Crystal  Symmetry  Functional  Maximum phonon gap [cm-1]
Co₂(OH)₃Br  C2/m  ML-r2SCAN+U  2549
LiWO2(PO4)  P21/c  ML-r²SCAN  150
CaMn(H₂PO₂)₆  R3̄  ML-r2SCAN+rVV10  1193
C₂H₁₂ClNRb₂O₈P₂  P2₁/m  ML-r2SCAN+rVV10  1406
RbPF₆  R3̄  ML-r²SCAN  175
BaV₂Si₄O₁₂  C2/m  ML-r2SCAN+U  106
Ra₆Sr₄Sn₉Ge₆O₄₀  P1̄  ML-r²SCAN  48
Gd₃AsO  Pm3̄m  ML-r²SCAN  116
WCo₃ intermetallic  P4/nbm  ML-r²SCAN  1
CaGeS₂  P3m1  ML-r2SCAN+rVV10  14
Mg₇Ti₂Nb₄O₂₁ (magnesium titanium niobium oxide)  R3̄m  ML-r²SCAN  40
NaAlH₄ (sodium aluminum hydride)  Pm  ML-r²SCAN  590